* Sn (space group I41/amd), dilute Al solute: ML-r2SCAN meta-GGA ΔH_sol (elemental solute reference) 0.38 eV
* TiPt8Si2 (space group C2/m): ML-r2SCAN meta-GGA plasma energy ħω_p 3.43 eV
* Ti2NbSc (space group P42/mmc, no. 131), (001) surface plane: ML-DFT-LDA γ_surf 1.85 J/m^2
* Bi2Te2Se (space group R-3m, no. 166), Bi vacancy hopping, ion charge: 3, path: the easiest: ML-r²SCAN+rVV10 on a learned potential's paths E_mig 1.41 eV
* N4Au3 (space group R-3m, no. 166): ML-r2SCAN meta-GGA ΔHf 0.26 eV per atom
* FeAl6(001)/HoTl(100) stack: ML-r²SCAN+rVV10 (remark: this method failed a lab check) work of interfacial separation 2.93 J/m^2
* Sb2Ca2O7 (space group Fd-3m, no. 227): ML-HSE06 hybrid DFT electronic contribution to the dielectric constant 3.68
* amorphous (Al2O3)0.53(P2O5)0.209(SiO2)0.261: ML-r2SCAN meta-GGA (remark: a learned potential made the glass) static relative permittivity εr 5.86
* Zn0.8125Mg0.1875Se0.1875Te0.8125/In0.125Al0.75Ga0.125As0.625Sb0.375 heterojunction, (110) orientation, at the in-plane lattice constant of GaSb: ML-HSE06 with spin–orbit coupling (remark: this method failed a lab check) VBO (Zn0.8125Mg0.1875Se0.1875Te0.8125 − In0.125Al0.75Ga0.125As0.625Sb0.375) -0.50 eV
* Sn15H13BrTa2O2S (space group P-1, no. 2), N_{O}: ML-DD-RSH-CAM (remark: further charges may be stable) (0/-1) defect level above the top of the valence band 0.32 eV
* Ba4Ca3Bi4P2 (space group C2/c): ML-r²SCAN and r²SCAN+rVV10 εs 18.3
* KBiClF3 (space group Pbca, no. 61): ML-r2SCAN meta-GGA bulk modulus B 29.3 GPa